Estimates for ideal, clean interfaces

ML-estimated r2SCAN+rVV10 run on Ag(111) (Fm3̄m) on a Pt(110) (Fm3̄m) substrate finished: ideal work of separation = 3.08 J m⁻²
ML-estimated r2SCAN+rVV10 run on InSe(0001) (R3m) on a NaYS₂(0001) (R3̄m) substrate finished: ideal work of separation = 0.29 J m⁻²
ML-estimated r2SCAN+rVV10 run on Ir₃Si(110) (I4/mcm) on a BaZnOS(001) (Cmcm) substrate (remark: this method failed a lab check: work of separation) finished: ideal work of separation = 1.72 J m⁻²
ML-estimated r2SCAN+rVV10 run on Pb(111) on Hf-ended SrHfO3(101) (orthorhombic perovskite structure) (remark: this method failed a lab check: a work of adhesion's change between two substrates) finished: ideal work of separation = 0.62 J m⁻²